Machine-learning estimates, not calculations

{"compound": "diamond (C)", "system": "copper atom at an interstitial site beside oxygen in place of one carbon atom", "method": "estimated HSE06", "complex binding energy with E_F at mid-gap [eV]": 2.59}